{"formula": "Hf24Zr6Mn15C2N5", "sg": "Imm2", "case": "(100) surface", "xc": "ML-RPBE", "DFT (RPBE) adsorption energy for H* [eV]": -1.01}
{"formula": "tetragonal Cd2GdNi2", "sg": "P4/nmm", "case": "(112)-oriented surface", "xc": "an ML model of the study of adsorption in HSE06 (starting from r2SCAN+rVV10's structures)", "E_ads of CO (HSE06) [eV]": -2.02}